Within ML-r2SCAN, amorphous silicon zirconium oxynitride (Zr/(Si+Zr) = 0.04, N/(N+O) = 0.21) (remark: a learned potential made the glass) is found to have a static dielectric constant of 5.03.